These calculated values have been blurred a little, so none is exact

Formula	Space group	System	Functional	Remark	Result
ordered Hf₀.₅Zr₀.₅O₂	No. 7	Sr_Hf-Sc_Hf pair, an ordered alloy	approximate HSE06 hybrid DFT	-	E_bind for E_F at the CBM (positive means attraction) -0.19 eV
alpha-aluminium oxide	-	V_Al-Ge_Al pair	approximate HSE06 hybrid DFT	Ge_Al–v_Al(+2) can rearrange into a lower defect; the host may rearrange around Ge_Al–v_Al(+2); Ge_Al–v_Al can rearrange into a lower defect; the host may rearrange around v_Al(+1); v_Al can rearrange into a lower defect	E_bind for Ge_Al⁺¹ + V_Al⁺¹ -> (Ge_Al–V_Al)⁺² (positive means attraction) 0.13 eV